Estimated by a model fitted to DFT

With ML-estimated r2SCAN+rVV10, we obtain for C2/m Hf2Te(100) on R-3 MgTiO3(10-14) (remark: this method failed a lab check: work of separation) an interface separation energy of 1.34 J/m^2.
Calculations on Ta (110) in contact with Pd-terminated PdCoO2 (0001) with ML-estimated r2SCAN+rVV10 (remark: this method has passed no lab check, and failed one on pairs that react) yield a work of interfacial separation per unit area of 6.02 J/m^2.
With ML-estimated r2SCAN+rVV10, we obtain for zircon-type TbVO4 (110) on a rhombohedral Y6WO12 (01-12) substrate an interface separation energy of 1.78 J/m^2.
Calculations on Zn (0001) in contact with PtSi (011) with ML-estimated r2SCAN+rVV10 (remark: this method has passed no lab check, and failed one on pairs that react) yield a work of interfacial separation per unit area of 1.68 J/m^2.